stack of two TaNi2Te2 monolayers; ML-r²SCAN+rVV10 (remark: this method failed a lab check); reversible work of separation per unit interface area: 0.371 J/m2
CaAs2O6 in No. 162, V_O; ML-HSE06 (remark: further charges may be stable); (0/−) acceptor level above the valence band: 4.75 eV
LuRuGe in Pnma, (100) surface; ML-r²SCAN; adsorption energy E_ads of F at the r2SCAN level: -2.68 eV
a-SiO2/(Zr,Ce)Ox/a-HfO2 (Zr:Ce = 75:25 in the interlayer); ML-r²SCAN (remark: a learned potential made the glass; this method failed a lab check; the HfO2 is largely crystalline); threshold voltage shift: -0.294 V
Ti2Co3Sn in No. 72; ML-r²SCAN; Drude plasma frequency: 2.21 eV
ZrAg6Ir5 in No. 71; ML-r²SCAN; E_form: 0.01 eV atom⁻¹
HfGe2(010)/SrHfO3(001) interface; ML-r²SCAN+rVV10 with HSE06 band edges (remark: this method failed a lab check); n-type SBH: 1.36 eV
MoP(10-10)/Tb2O2Te(103) interface; ML-r²SCAN+rVV10 with HSE06 band edges (remark: this method failed a lab check; 4f levels left out); n-type SBH: 0.95 eV